Note: every value here is a machine-learned estimate of the named method's result; none was calculated or measured. Some random noise has been added.

With ML-predicted HSE06, the neutral-pair binding energy for a single vanadium interstitial directly beside Sr at a site normally held by Al in α-Al2O3 is 6.7 eV.
The relaxed interfacial work of separation for β-YF3-type YF3(010) covered first with 8.4e14 Mn atoms per square centimetre and then with NiAl(110) (remark: not checked against measurements), according to ML-predicted r2SCAN, is 0.8 J/m².
Our ML-predicted HSE06 estimate of the attachment energy (one extra neutral interstitial joining a neutral cluster, positive if bound) for one Co atom in an interstitial position attached to the vacancy-dopant cluster Ga3V in germanium is about 2.8 eV.
ML-predicted HSE06 neutral-state binding energy for the 1NN complex of an interstitial C atom with Ba occupying one Si site in hafnon, HfSiO4: 4.2 eV.
Entry for an overlayer of Cu(111) on Ti2N(111) (anti-rutile structure) with P at a dose of 1.2e15 cm^-2 at the buried interface (remark: not checked against measurements): ML-predicted r2SCAN relaxed work of separation = about 1.41 J/m2.
